BeSi(AsO4)2 (space group P-4) by ML-r²SCAN -> position of the strongest infrared absorption band 937 cm-1
O6 Sn1 Sr1 Ti2 (space group Amm2, #38) by ML-r²SCAN -> maximum longitudinal piezoelectric coefficient d_33* 32.1 pC/N
ordered Ba0.75Ca0.25S (space group Cmmm, #65), T = 300 K by ML-r²SCAN+rVV10 -> % of heat-carrying phonon scattering from 4ph processes 7.5
As3 Cs2 Ga3 Ge3 O4 (space group Pmmn, #59) by ML-r²SCAN+rVV10 -> volume per atom 22.7 Å³ per atom
Ga2 Po1 Se4 (space group I4/m, #87) by ML-r²SCAN+rVV10 -> E_CB2 − E_CB1 0.52 eV
Fd-3m LiZn(111) on Im-3m Ta(100) by ML-r²SCAN+rVV10 -> contact potential -0.95 eV
Al1 Au8 Hf2 Mo1 (space group P6/mmm, #191) by ML-r²SCAN -> bulk resistivity × electron mean free path 17.1 ×10⁻¹⁶ Ω m²
O6 Sb1 Sr3 Y1 (space group R-3c, #167) by ML-r²SCAN -> valence-band hole effective mass within the ab plane 3.7 m0
ordered Hf0.5Ti0.5V2Pt6 (space group Immm, #71) by ML-r²SCAN -> lowest principal unscreened plasma frequency 2.08 eV
Be1 In14 P7 Sb9 (space group P-1, #2) by ML-r²SCAN shifted to the HSE06 gap -> index of refraction along c at a wavelength of 589 nm 4.24
Al7In3 (space group R3m) by ML-r²SCAN -> interband part of Im ε(ω) at a photon energy of 2 eV 18.1
Bi1 In5 Sn1 (space group P4/mmm, #123) by ML-r²SCAN -> spin-orbit-corrected cohesive energy E_coh 2.20 eV atom⁻¹
Mg2Be2GaC3 (space group P63/mmc) by ML-r²SCAN -> Poisson's ratio ν 0.197
Lu1 O1 P1 Zn1 (space group R-3m, #166) by ML-r²SCAN -> phonon free energy at 100 K 41.4 meV per atom
chalcopyrite CuBS2, substitutional N impurity at the S site (N_S) by ML-HSE06 (remark: further charges may be stable) -> (0/−) CTL below the CBM 2.40 eV
F10 N1 Rh1 Sb1 (space group P-4m2, #115) by ML-r²SCAN -> formation energy with SOC -1.79 eV atom⁻¹